Estimates for ideal, clean interfaces

compound  theory  remark  separation work [J/m^2]
FePt(001) [P4/mmm]/CuS2(100) [Pa-3] interface  estimated r²SCAN+rVV10  -  2.89
Pt6Si5(001) [P21/m]/ZnTe(100) [F-43m] interface  estimated r²SCAN+rVV10  this method failed a lab check: work of separation  1.28
YbHg(110) [Pm-3m]/GaF3(01-12) [R-3c] interface  estimated r²SCAN+rVV10  this method failed a lab check: work of separation  1.83
NbGa3(001) [I4/mmm]/MoS2(0001) [R3m] interface  estimated r²SCAN+rVV10  this method failed a lab check: work of separation  0.83
P63/mmc Cr2AlC(0001) on Pm-3m SmRh(111)  estimated r²SCAN+rVV10  -  3.81
Rh(111) [Fm-3m]/Zr5Ge3(0001) [P63/mcm] interface  estimated r²SCAN+rVV10  -  4.25
Yb(110) [Fm-3m]/HfIr3(111) [Pm-3m] interface  estimated r²SCAN+rVV10  -  2.73
Pt3Ge(112) [I4/mcm]/YIr2(110) [Fd-3m] interface  estimated r²SCAN+rVV10  -  4.5
Pnma HfSi(001) on P63/mmc WSe2(0001)  estimated r²SCAN+rVV10  this method failed a lab check: work of separation  0.59
ZnAs2(100) [P21/c]/AlP(100) [F-43m] interface  estimated r²SCAN+rVV10  -  0.97
V2GaC(0001) [P63/mmc]/Co(100) [Fm-3m] interface  estimated r²SCAN+rVV10  -  5.64
La(0001) [P63/mmc]/MoO3(100) [Pnma] interface  estimated r²SCAN+rVV10  this method failed a lab check: work of separation  5.14
Fm-3m ZrN(100) on Pm-3n Mo3Si(100)  estimated r²SCAN+rVV10  -  2.74
ScB12(111) [Fm-3m]/GaS(0001) [P63/mmc] interface  estimated r²SCAN+rVV10  this method failed a lab check: work of separation  0.31
ScS(100) [Fm-3m]/AgGaTe2(110) [I-42d] interface  estimated r²SCAN+rVV10  this method failed a lab check: work of separation  0.7
Immm Rb2PtS2(013) on I-42d CuAlSe2(110)  estimated r²SCAN+rVV10  -  0.62
Pm-3m HfRu(100) on P4/mbm YB4(001)  estimated r²SCAN+rVV10  -  5.87
TiAlN2(001) [P4/mmm] [rock salt (100)]/ZrSi(010) [Cmcm] interface  estimated r²SCAN+rVV10  -  1.99
Zr3Te(100) [I-4]/SrAg5(10-10) [P6/mmm] interface  estimated r²SCAN+rVV10  -  2.02
F-43m GaN(111)A on P63/mmc GaS(0001)  estimated r²SCAN+rVV10  -  0.14
FePd(001) [P4/mmm]/Cr5B3(001) [I4/mcm] interface  estimated r²SCAN+rVV10  -  6.09
Zr2Si(101) [I4/mcm]/TiAl3(112) [I4/mmm] interface  estimated r²SCAN+rVV10  -  2.94
AgAlTe2(110) [I-42d]/Rb2ZnCl4(010) [Pnma] interface  estimated r²SCAN+rVV10  -  0.39
P4132 Mo3Al2C(110) on P21/m TaSe3(001)  estimated r²SCAN+rVV10  -  1.89
Ta3AlC2(0001) [P63/mmc]/Mg(0001) [P63/mmc] interface  estimated r²SCAN+rVV10  -  3.32
ScTe(10-11) [P63/mmc]/LiF(100) [Fm-3m] interface  estimated r²SCAN+rVV10  this method failed a lab check: work of separation  0.37
TiSi2(010) [Fddd]/Sb(01-15) [R-3m] interface  estimated r²SCAN+rVV10  -  1.49
SrAg5(10-10) [P6/mmm]/SnO2(101) [P42/mnm] interface  estimated r²SCAN+rVV10  this method failed a lab check: work of separation  2.43
Pr2O2S(01-11) [P-3m1]/RbF(100) [Fm-3m] interface  estimated r²SCAN+rVV10  -  0.53
LiPd(10-11) [P-6m2]/SnO2(101) [P42/mnm] interface  estimated r²SCAN+rVV10  this method failed a lab check: work of separation  2.56
GaF3(0001) [R-3c]/CaCd2Sb2(0001) [P-3m1] interface  estimated r²SCAN+rVV10  -  1.19
TiSe2(0001) [P-3m1]/CdS(110) [F-43m] interface  estimated r²SCAN+rVV10  this method failed a lab check: work of separation  0.27